Surrogate-model predictions

Cu2O in Pn-3m, substitutional Ge on the Cu site as a nearest neighbour of one I atom in place of a host O atom / ML-estimated HSE06 (remark: shallow levels aren't counted) / charge transition level (+1/0) below the conduction band minimum 1.38 eV
alpha-Al2O3 in R-3c, first-neighbour pair formed by a single O interstitial and one C atom in place of a host O atom / ML-HSE06 (remark: shallow levels aren't counted) / CBM-referenced depth of ε(-2/-4) 2.52 eV
wurtzite AlN in P63mc, Sb_Al substitution next to zinc at an aluminum site / estimated HSE06 (remark: shallow levels aren't counted) / ε(+1/-1) measured down from the conduction band edge 1.51 eV
diamond (C), single Ag atom replacing C with an extra O atom between lattice sites as its nearest neighbour / estimated HSE06 (remark: shallow levels aren't counted) / 0/-1 level below the conduction band minimum 3.3 eV
InGaZnO4 in P2/m, W_Ga-H_i complex, an ordered alloy / ML-HSE06 (remark: shallow levels aren't counted) / +4/+3 thermodynamic level below the CBM 1.27 eV
hexagonal GaN, S at a N site beside Mn substituting for Ga / ML-estimated HSE06 (remark: shallow levels aren't counted) / ε(+2/+1) measured down from the conduction band edge 2.94 eV
zinc-blende GaAs in F-43m, K-on-Ga substitution as a nearest neighbour of a single La atom replacing Ga / estimated HSE06 (remark: shallow levels aren't counted) / energy of the 0/-1 transition below the conduction band bottom 0.8 eV
zinc-blende AlAs, nearest-neighbour pair of the N interstitial and substitutional Be on the Al site / estimated HSE06 (remark: shallow levels aren't counted) / energy of the 0/-1 transition below the conduction band bottom 1.09 eV
bixbyite In2O3, one Cr atom in an interstitial position next to Si substituting for In / surrogate HSE06 (remark: shallow levels aren't counted) / charge transition level (+3/+2) below the conduction band minimum 0.72 eV
m-HfO2, In_Hf-P_Hf complex / surrogate HSE06 (remark: shallow levels aren't counted) / distance of the +1/0 level below the conduction band 5.06 eV
tetragonal rutile SnO2, Al substituting for Sn paired with Te on the O site / ML-predicted HSE06 (remark: shallow levels aren't counted) / +5/+3 transition level relative to the CBM (downward) 1.88 eV